Estimated by a model fitted to DFT

ML-estimated r2SCAN+rVV10 gives body-centered tetragonal In (110) on top of rhombohedral Ni3S2 (01-12) a work of separation per unit area of 2 J/m^2.
ML-estimated r2SCAN+rVV10 predicts that a Zr (0001)/aluminium diboride-structured ScB2 (10−11) stack (remark: this method has passed no lab check, and failed one on pairs that react) has an interface separation energy of 3.6 J/m^2.
ML-estimated r2SCAN+rVV10 gives marcasite-type CuSe2 (010) on top of tetragonal ZrO2 (100) (remark: this method failed a lab check: work of separation) a work of separation per unit area of 0.6 J/m^2.
ML-estimated r2SCAN+rVV10 predicts that rock-salt InTe (100) on top of C15 YRh2 (100) has a work of separation per unit area of 2.3 J/m^2.
ML-estimated r2SCAN+rVV10 gives a RuAl (110)/sinoite-structured Si2N2O (010) stack (remark: this method failed its lab check) an interface separation energy of 2.3 J/m^2.
ML-estimated r2SCAN+rVV10 predicts that tetragonal Ta2Ni (101) on top of SiO2 (001) [P4_12_12] (remark: this method failed a lab check: work of separation) has a work of separation per unit area of 2.9 J/m^2.
ML-estimated r2SCAN+rVV10 gives hexagonal Hf (10-11) on top of orthorhombic Y4C5 (010) a work of separation per unit area of 3.9 J/m^2.
ML-estimated r2SCAN+rVV10 predicts that I4/mcm Mo2B(001) on P63mc MoN(10-10) has a work of separation per unit area of 5 J/m^2.